Surrogate-model predictions for known or invented materials.

| crystal | space group | theory | effective mass of electrons [m_e] |
|---|---|---|---|
| KTl2SrBr5 | Cmc21 | ML-r2SCAN+rVV10 | 0.7 |
| Sr2InRuO6 | P42mc | ML-r²SCAN | 3 |
| Na6NbAs3O | P213 | ML-r2SCAN+rVV10 | 1.5 |
| tetragonal Sc<sub>3</sub>YCa<sub>3</sub>Si<sub>14</sub>N<sub>24</sub> | P-4 | ML-r²SCAN | 3 |
| Pb4FeF10 | R-3m | ML-r²SCAN | 9 |
| NaSiO(OH)3 | P-1 | ML-r2SCAN+rVV10 | 0.5 |
| orthorhombic UBa<sub>4</sub>Te<sub>4</sub>S<sub>2</sub> | Amm2 | ML-r2SCAN+rVV10 | 6 |
| orthorhombic TaSr<sub>3</sub>Sb<sub>3</sub>O | Pnma | ML-r2SCAN+rVV10 | 0.8 |
| monoclinic Zr<sub>16</sub>InLu<sub>15</sub>O<sub>56</sub> | C2 | ML-r²SCAN | 2.1 |
| trigonal NpNi<sub>2</sub>Rb<sub>2</sub>S<sub>4</sub> | P-3m1 | ML-HSE06 + spin-orbit coupling | 1.7 |
| K3AuI2Br2Cl6O4 | C2/c | ML-r2SCAN+rVV10 | 2.5 |
| orthorhombic Cd<sub>3</sub>CaS<sub>4</sub> | Pmn2<sub>1</sub> | ML-r2SCAN+rVV10 | 0.25 |
| double perovskite OsNd<sub>2</sub>LiO<sub>6</sub> | - | ML-r²SCAN | 4 |
| orthorhombic Sn<sub>5</sub>K<sub>3</sub>Cl<sub>3</sub>F<sub>10</sub> | Cmcm | ML-r2SCAN+rVV10 | 0.9 |
| rhombohedral Ga<sub>2</sub>TaFrH<sub>4</sub>F<sub>6</sub> | R-3 | ML-r2SCAN+rVV10 | 5 |
| triclinic GaPtNaO<sub>4</sub> | P-1 | ML-r²SCAN | 1.5 |
| monoclinic ZrAg<sub>2</sub>Sr<sub>2</sub>S<sub>5</sub> | C2/m | ML-r²SCAN | 0.5 |
| trigonal HfGaLiF<sub>6</sub> | P3 | ML-r2SCAN+rVV10 | 1.9 |
| MgGaAlS4 | Pnma | ML-r²SCAN | 0.5 |
| monoclinic Au<sub>3</sub>Ag<sub>5</sub>La<sub>10</sub>Br<sub>2</sub>O<sub>30</sub> | C2/m | ML-r2SCAN, without spin-orbit coupling, over all directions | 2.2 |
| tetragonal ZrPbSeS<sub>5</sub> | P4<sub>2</sub>/m | ML-r2SCAN+rVV10 | 0.5 |
| rhombohedral UBa<sub>3</sub>CsS<sub>6</sub> | R-3c | ML-r2SCAN+rVV10 | 6 |
| triclinic C<sub>6</sub>H<sub>13</sub>N<sub>3</sub>O<sub>2</sub>S | P-1 | ML-r2SCAN+rVV10 | 6 |
| triclinic ZnBa<sub>3</sub>Se<sub>2</sub>O<sub>10</sub> | P1 | ML-r²SCAN | 0.6 |